Predictions of a model fitted to DFT for materials that may not exist

film of Ni5Ga3 on Si (111), with Mo segregation; ML-DFT-r2SCAN; specific interfacial energy 0.26 J/m²
Ni2B on Si(111), with segregated S; ML-DFT-r2SCAN; specific interfacial energy 0.29 J/m²
film of ScAu on AlGaSb2 (110); ML-DFT-r2SCAN; specific interfacial energy 0.23 J/m²
film of Tl on β-Ga2O3 (010); ML-DFT-r2SCAN; specific interfacial energy 1.56 J/m²
film of MoSi2 on ZnSe (110); ML-DFT-r2SCAN; specific interfacial energy 2.04 J/m²
TaSi2 on InGaP2(001); ML-DFT-r2SCAN; specific interfacial energy 1.34 J/m²
film of GdB6 on GaAs (110); ML-DFT-r2SCAN; specific interfacial energy 0.98 J/m²
film of TaAl3 on Ge (110); ML-DFT-r2SCAN; specific interfacial energy 1.22 J/m²
film of MgCu2 on Si (111); ML-DFT-r2SCAN; specific interfacial energy 0.56 J/m²
film of Li on AlGaAs2 (001); ML-DFT-r2SCAN; specific interfacial energy -2.35 J/m²
TaCo2Ga on Si(110), with segregated As; ML-DFT-r2SCAN; specific interfacial energy 1.16 J/m²
film of Sc3Si5 on CdS (000-1); ML-DFT-r2SCAN; specific interfacial energy -1.03 J/m²
film of ZrAg on BeTe (110); ML-DFT-r2SCAN; specific interfacial energy -0.05 J/m²
film of K on β-Ga2O3 (001); ML-DFT-r2SCAN; specific interfacial energy -0.79 J/m²
film of RhO2 on InAlAs2 (001); ML-DFT-r2SCAN; specific interfacial energy -4.57 J/m²
film of CuAl2 on Ga2AsP (110); ML-DFT-r2SCAN; specific interfacial energy 0.89 J/m²
film of HfSi2 on β-Ga2O3 (010); ML-DFT-r2SCAN; specific interfacial energy -0.50 J/m²
film of YB12 on GaP (110); ML-DFT-r2SCAN; specific interfacial energy 1.56 J/m²
film of WC on O-terminated diamond (001); ML-DFT-r2SCAN; specific interfacial energy -0.22 J/m²
film of ZrGa2 on BeTe (001); ML-DFT-r2SCAN; specific interfacial energy 0.69 J/m²
film of Ti3Pd5 on InAlAs2 (001); ML-DFT-r2SCAN; specific interfacial energy 0.38 J/m²
film of Gd3Si5 on BP (110); ML-DFT-r2SCAN; specific interfacial energy 0.81 J/m²
film of Ag3Sn on F-terminated diamond (110); ML-DFT-r2SCAN; specific interfacial energy -4.06 J/m²
film of La3S4 on AlP (110); ML-DFT-r2SCAN; specific interfacial energy 0.86 J/m²
film of MoNi3 on GaP (001); ML-DFT-r2SCAN; specific interfacial energy 0.56 J/m²
film of Ti3Pd5 on InAlP2 (001); ML-DFT-r2SCAN; specific interfacial energy 0.05 J/m²
film of PdGa5 on ZnTe (001); ML-DFT-r2SCAN; specific interfacial energy 0.42 J/m²
TaRh3 on c-BN(110); ML-DFT-r2SCAN; specific interfacial energy 4.01 J/m²
film of Mo3Si on 6H-SiC (000-1); ML-DFT-r2SCAN; specific interfacial energy 2.23 J/m²
film of AgZn on ZnO (0001); ML-DFT-r2SCAN; specific interfacial energy 0.90 J/m²
WRh3 on ZnSe(110); ML-DFT-r2SCAN; specific interfacial energy 1.42 J/m²
film of Nb3Au2 on ZnO (10-10); ML-DFT-r2SCAN; specific interfacial energy 0.44 J/m²